Within ML-r2SCAN+rVV10, Sb4O4BrF3 in No. 6 (remark: without LO-TO splitting) is found to have a highest phonon wavenumber at q = 0 (without LO–TO splitting) of 724 cm^-1.
PrThAsRu6C in No. 8 was studied in ML-r2SCAN+rVV10, where its bulk modulus B_0 equals 201 GPa.
Within ML-HSE06, Hg2ZrS2Br2 in No. 14 is found to have a predicted energy band gap of 2.65 eV.
Within ML-r2SCAN+rVV10 with HSE06 band edges, the In (101)–LiCl (110) (rock salt type) interface is found to have an n-type barrier height of 3.70 eV.
Within ML-r2SCAN, a HfSn/AlSb (110) Schottky junction is found to have an interfacial energy γ of 0.61 J/m2.
Ga–Te–Se glass (37 at.% Ga, 37 at.% Te and 26 at.% Se) was studied in ML-HSE06 (remark: a learned potential made the glass), where its predicted band gap excluding tail states equals 1.90 eV.
The (101) surface of Mn2NiIr9 in P4/mmm was studied in ML-RPBE, where its DFT-RPBE OH adsorption energy equals 0.04 eV.
The Ga_Se + Se_Ga antisite pair in AuGaSe2 in No. 84 (charge: 0) was studied in ML-r2SCAN+rVV10, where its swap energy ΔE_swap for two nearby atoms equals 4.00 eV.
NaBa2PuO6 in No. 14 was studied in ML-r2SCAN, where its hole effective mass equals 5.3 m0.
molybdenum dinitride (MoN2) in No. 227 was studied in ML-r2SCAN, where its ε(0) equals 26.3.
Within ML-r2SCAN, yttrium orthotantalate (YTaO4) in No. 15 is found to have an ε(0) of 18.6.
Within an ML model of a dielectric-dependent hybrid + SOC, the SrHfO3/Sr0.5Ca0.5Sn0.25Ti0.75O3 interface, (001) orientation, at the in-plane lattice constant of PrScO3 (remark: this method failed a lab check) is found to have a VBO (SrHfO3 − Sr0.5Ca0.5Sn0.25Ti0.75O3) of -0.51 eV.
Within ML-r2SCAN+U, CsFeO2 in R-3m is found to have an ion-clamped dielectric constant of 4.05.
Within ML-r2SCAN+rVV10, Rh(111) on Ti-ended Ti3SiC2(0001) (312 MAX structure) (remark: this method failed a lab check) is found to have an interfacial cleavage energy of 6.13 J/m2.
Within an ML model of a dielectric-dependent hybrid + SOC, the PbHfO3/KTaO3 interface, (001) orientation, at the in-plane lattice constant of SrZr0.25Sn0.75O3 (remark: this method failed a lab check) is found to have a VBO (PbHfO3 − KTaO3) of 0.80 eV.
Within ML-r2SCAN, amorphous Si93Mg7 oxide (remark: a learned potential made the glass) is found to have a predicted electronic gap counting tail states of 4.91 eV.